Machine-learning estimates, not calculations

Zr$_2$Se(110)/cubic CuI(110) junction | estimated r²SCAN+rVV10 (remark: this method failed a lab check: work of separation) | work of separation 1.62 J/m^2
TbZn(110)/InTe(110) junction | estimated r²SCAN+rVV10 | work of separation 1.79 J/m^2
Mg(10$\bar{1}$1)/Ti$_3$Al(10$\bar{1}$0) junction | estimated r²SCAN+rVV10 | work of separation 2.48 J/m^2
Fm-3m K2Te(110) on P-4m2 AlGaAs2(100) [zincblende (110)] | estimated r²SCAN+rVV10 | work of separation 0.61 J/m^2
film of K2PtCl4(001) (P4/mmm) on GeAsSe(001) (Pnna) | estimated r²SCAN+rVV10 | work of separation 0.16 J/m^2
TmTl(111)/WSi$_2$(110) junction | estimated r²SCAN+rVV10 | work of separation 2.66 J/m^2
Li(100)/CuAl$_2$(101) junction | estimated r²SCAN+rVV10 | work of separation 1.75 J/m^2
Nb$_5$Ge$_3$(110)/RuO$_2$(100) junction | estimated r²SCAN+rVV10 | work of separation 5.1 J/m^2
I4/mcm TiSb2(112) on P63mc ZnO(0001)B | estimated r²SCAN+rVV10 (remark: this method failed a lab check: work of separation) | work of separation 1.62 J/m^2
Hf(10$\bar{1}$0)/Xe(100) junction | estimated r²SCAN+rVV10 (remark: this method failed a lab check: work of separation) | work of separation 0.24 J/m^2
Yb(111)/Ca$_3$GeO(110) junction | estimated r²SCAN+rVV10 (remark: this method failed a lab check: work of separation) | work of separation 1.32 J/m^2
Cu$_3$Au(111)/NbC(100) junction | estimated r²SCAN+rVV10 | work of separation 2.11 J/m^2
Ba$_3$In$_2$O$_6$(001)/ZnIn$_2$Te$_4$(100) junction | estimated r²SCAN+rVV10 | work of separation 0.37 J/m^2
Pd$_2$Si(11$\bar{2}$1)/TaSb$_2$(20$\bar{1}$) junction | estimated r²SCAN+rVV10 | work of separation 1.82 J/m^2
Tl(0001)/TiSi$_2$(010) (Cmcm) junction | estimated r²SCAN+rVV10 | work of separation 1.65 J/m^2
P63/mmc RhTe(10-10) on Pm-3m ScPd3(110) | estimated r²SCAN+rVV10 | work of separation 2.53 J/m^2